Within ML-r2SCAN, Mg4MnRh5 (No. 123) is found to have an interband part of Im ε(ω) at a photon energy of 0.75 eV of 43.0.
Within ML-r2SCAN, La15Ti2Co6Ru3Pb9 (No. 193) is found to have an interband part of Im ε(ω) at a photon energy of 0.75 eV of 35.2.
K7NiAgP2 (Cm) was studied in ML-r2SCAN, where its interband part of Im ε(ω) at a photon energy of 0.75 eV equals 4.09.
Nb5W4Pd (No. 187) was studied in ML-r2SCAN, where its interband part of Im ε(ω) at a photon energy of 0.75 eV equals 78.
Within ML-r2SCAN, AcIr2Al5 (Immm) is found to have an interband part of Im ε(ω) at a photon energy of 0.75 eV of 40.0.
Within ML-r2SCAN, Ni4PtGe (No. 12) is found to have an interband part of Im ε(ω) at a photon energy of 0.75 eV of 67.
TbNiAl2 (No. 63) was studied in ML-r2SCAN, where its interband part of Im ε(ω) at a photon energy of 0.75 eV equals 26.3.
Within ML-r2SCAN, Ca3Pd2Au4 (No. 12) is found to have an interband part of Im ε(ω) at a photon energy of 0.75 eV of 26.6.
Within ML-r2SCAN, Au3As (No. 21) is found to have an interband part of Im ε(ω) at a photon energy of 0.75 eV of 37.6.
Ta2W3Mo3 (No. 71) was studied in ML-r2SCAN, where its interband part of Im ε(ω) at a photon energy of 0.75 eV equals 38.0.
Sr2Rh5Cu5 (No. 47) was studied in ML-r2SCAN, where its interband part of Im ε(ω) at a photon energy of 0.75 eV equals 54.
Ta3Co4Be7B (No. 225) was studied in ML-r2SCAN, where its interband part of Im ε(ω) at a photon energy of 0.75 eV equals 51.0.